Estimated by a model fitted to DFT

bulk 2H-WS2, Ba_W-Si_W complex | ML-estimated HSE06 | charge-conserving binding energy for Ba_W(0) + Si_W(0) → Ba_W–Si_W(0) 1.54 eV
α-quartz SiO2, K_Si-Cu_i complex | estimated HSE06 (remark: shallow levels aren't counted) | ε(+1/0) above the valence band maximum 2.04 eV
LiTaO3, mobile interstitial In [+1], rhombohedral | ML-HSE06 | migration barrier 1 eV
zinc-blende GaP (F-43m), B on Ga's site next to Mg on Ga's site | ML-HSE06 | binding energy for E_F pinned at the valence band's top 0.09 eV
monoclinic HfO2, Y on the Hf sublattice adjacent to O at an interstitial site | surrogate HSE06 | association energy for Y_Hf(-1) + O_i(+2) → Y_Hf–O_i(+1) 0.94 eV
cubic diamond (C), one F atom in an interstitial position directly beside substitutional O on the C site | ML-estimated HSE06 (remark: shallow levels aren't counted) | transition level for -1/-2 relative to the VBM 5.24 eV
theta-Al2O3 (C2/m), extra, interstitial C atom next to interstitial H | estimated HSE06 (remark: shallow levels aren't counted) | energy of the 0/-1 transition below the conduction band bottom 2.24 eV
zinc-blende ZnS, one Cd atom in place of a host Zn atom immediately neighbouring the Re_Zn substitutional defect | ML-estimated HSE06 | binding energy (positive if they attract) (Cd_Zn(0) + Re_Zn(+1) → Cd_Zn–Re_Zn(+1)) 0.18 eV
ZrSiO4, Fe_int carrying total charge +2, zircon-type | ML-estimated r2SCAN | migration enthalpy 0.48 eV
4H-SiC, substitutional Mn on the C sublattice diffusing with a C vacancy carrying total charge +1 | surrogate r2SCAN | migration enthalpy 5.22 eV
bixbyite Y2O3, substitutional tungsten on the yttrium sublattice next to a H_i interstitial | estimated HSE06 (remark: shallow levels aren't counted) | ε(+3/+2) above the valence band maximum 2.4 eV
bulk 2H-MoS2, nearest-neighbour pair of one Sn atom in place of a host Mo atom and substitutional Hf on the Mo site | ML-predicted HSE06 (remark: shallow levels aren't counted) | charge transition level (-1/-2) below the conduction band minimum 0.95 eV